Neural-network predictions for possibly hypothetical materials:

Task: estimate the ML-r²SCAN+D3 result for amorphous Ge41Si15S22As22 (remark: a learned potential made the glass).
Answer: formation energy -0.07 eV/atom

Q: What does ML-r²SCAN+D3 give for a-Ge0.21Se0.18S0.61 (remark: a learned potential made the glass)?
A: The formation energy is -0.13 eV/atom.

Task: estimate the ML-r2SCAN meta-GGA result for amorphous Se68Al25La7 oxynitride with 22% N (remark: a learned potential made the glass).
Answer: formation energy -1.76 eV/atom

Q: What does ML-r2SCAN meta-GGA give for a-Si-Mg-Al-La-O (cation ratio Si:Mg:Al:La = 85:6:5:4) (remark: a learned potential made the glass)?
A: The formation energy is -2.96 eV/atom.

Q: What does ML-r²SCAN+D3 give for amorphous Se39S61 (remark: a learned potential made the glass)?
A: The formation energy is 0.06 eV/atom.

Q: What does ML-r2SCAN meta-GGA give for a-Ge0.91Sc0.09O1.955 (remark: a learned potential made the glass)?
A: The formation energy is -2.19 eV/atom.

Q: What does ML-r2SCAN meta-GGA give for a-YSiOxNy (Y:Si = 65:35, O:N = 63:37) (remark: a learned potential made the glass)?
A: The formation energy is -2.74 eV/atom.

Q: What does ML-r²SCAN+D3 give for a-As0.4Te0.26Se0.34 (remark: a learned potential made the glass)?
A: The formation energy is 0.04 eV/atom.

Q: What does ML-r²SCAN+D3 give for a-Al0.28Ge0.12Sb0.14Se0.26S0.2 (remark: a learned potential made the glass)?
A: The formation energy is -0.65 eV/atom.

Task: estimate the ML-r2SCAN meta-GGA result for a-Si0.55Al0.34Y0.11O1.775 (remark: a learned potential made the glass).
Answer: formation energy -3.07 eV/atom

Q: What does ML-r²SCAN+D3 give for a-Ge0.18As0.04Te0.11Se0.67 (remark: a learned potential made the glass)?
A: The formation energy is -0.07 eV/atom.

Task: estimate the ML-r2SCAN meta-GGA result for a-Si0.7Sc0.3O1.85 (remark: a learned potential made the glass).
Answer: formation energy -3.11 eV/atom

Q: What does ML-r2SCAN meta-GGA give for a-MgSiOxNy (Mg:Si = 63:37, O:N = 60:40) (remark: a learned potential made the glass)?
A: The formation energy is -2.13 eV/atom.

Q: What does ML-r²SCAN+D3 give for a-Ga0.08Si0.07S0.85 (remark: a learned potential made the glass)?
A: The formation energy is -0.18 eV/atom.

Task: estimate the ML-r²SCAN+D3 result for a-Sb0.15Se0.39S0.46 (remark: a learned potential made the glass).
Answer: formation energy 0.03 eV/atom

Q: What does ML-r2SCAN meta-GGA give for a-Si0.75Zr0.25O2 (remark: a learned potential made the glass)?
A: The formation energy is -3.05 eV/atom.

Task: estimate the ML-r²SCAN+D3 result for amorphous Ga19Ge4Se77 (remark: a learned potential made the glass).
Answer: formation energy -0.24 eV/atom

Task: estimate the ML-r²SCAN+D3 result for a-Ge0.57Sb0.06Te0.22Se0.15 (remark: a learned potential made the glass).
Answer: formation energy 0.02 eV/atom

Q: What does ML-r²SCAN+D3 give for a-Ga0.19Ge0.2Si0.06Se0.55 (remark: a learned potential made the glass)?
A: The formation energy is -0.36 eV/atom.

Q: What does ML-r²SCAN+D3 give for a-Si0.24As0.24S0.52 (remark: a learned potential made the glass)?
A: The formation energy is -0.38 eV/atom.

Task: estimate the ML-r²SCAN+D3 result for a-Ga0.12Ge0.27As0.22Te0.07S0.32 (remark: a learned potential made the glass).
Answer: formation energy -0.18 eV/atom

Q: What does ML-r²SCAN+D3 give for a-Si0.07As0.1Se0.2S0.63 (remark: a learned potential made the glass)?
A: The formation energy is -0.08 eV/atom.

Q: What does ML-r2SCAN meta-GGA give for a-Si0.7Al0.17La0.13O1.85 (remark: a learned potential made the glass)?
A: The formation energy is -3.06 eV/atom.

Q: What does ML-r2SCAN meta-GGA give for a-SiYOxNy (Si:Y = 63:37, O:N = 73:27) (remark: a learned potential made the glass)?
A: The formation energy is -2.70 eV/atom.

Task: estimate the ML-r2SCAN meta-GGA result for a-Si-Al-La-O (cation ratio Si:Al:La = 76:15:9) (remark: a learned potential made the glass).
Answer: formation energy -3.02 eV/atom

Task: estimate the ML-r2SCAN meta-GGA result for a-Si0.63Ta0.25Mg0.12O2.005 (remark: a learned potential made the glass).
Answer: formation energy -2.92 eV/atom

Q: What does ML-r²SCAN+D3 give for a-Ga0.39Ge0.11As0.5 (remark: a learned potential made the glass)?
A: The formation energy is -0.37 eV/atom.

Task: estimate the ML-r2SCAN meta-GGA result for a-La0.56Al0.26Si0.18O1.59 (remark: a learned potential made the glass).
Answer: formation energy -3.45 eV/atom

Q: What does ML-r2SCAN meta-GGA give for amorphous Si96Al4 oxide (remark: a learned potential made the glass)?
A: The formation energy is -2.92 eV/atom.

Task: estimate the ML-r2SCAN meta-GGA result for a-Al0.47Sr0.34Si0.14Mg0.05O1.375 (remark: a learned potential made the glass).
Answer: formation energy -3.17 eV/atom

Q: What does ML-r²SCAN+D3 give for a-Ga0.11Sb0.27Se0.62 (remark: a learned potential made the glass)?
A: The formation energy is -0.29 eV/atom.

Task: estimate the ML-r²SCAN+D3 result for a-Ge0.05Se0.49S0.46 (remark: a learned potential made the glass).
Answer: formation energy 0.04 eV/atom